These calculated values have been blurred a little, so none is exact

Crystal  Symmetry  Case  Functional  Remark  Result
diamond-cubic Ge  Fd-3m  vacancy of Ge next to interstitial F  approximate HSE06  -  trap depth Ec − Et (0/-) -0.32 eV
4H-SiC  -  (As(Si) + V(C)) complex  approximate HSE06  -  pairing energy for (As(Si)–V(C))′ from As(Si)• + V(C)′′ (positive means attraction) 2.65 eV
CoSi2  Fm-3m  W migration by the vacancy mechanism, fluorite-type, on Co's site, paired with a vacancy of Co  approximate r2SCAN  -  barrier to long-range migration in three dimensions 2.86 eV
periclase (MgO)  -  (Li(Mg) + V(O)) complex  approximate HSE06  -  trap level Et − Ev (+/0) 2.44 eV
h-BN  P63/mmc  B on N's site  approximate HSE06  -  trap level Et − Ev (-/2-) 4.75 eV
Hf1 O4 Zr1  Pc  (La(Zr) + Y(Zr)) complex, modeled as an ordered alloy  approximate HSE06  the host may rearrange around La_Zr–Y_Zr(+2); the host may rearrange around La_Zr–Y_Zr(+1)  trap level Et − Ev (2+/+) 0.74 eV
bixbyite In₂O₃  Ia3̄  vacancy-mediated boron diffusion on the indium sublattice, q = -3  approximate r2SCAN  -  barrier to long-range migration in three dimensions 2.47 eV
monoclinic HfO₂  -  (Al(Hf) + N(O)) complex  approximate HSE06  -  trap level Et − Ev (3+/2+) 2.43 eV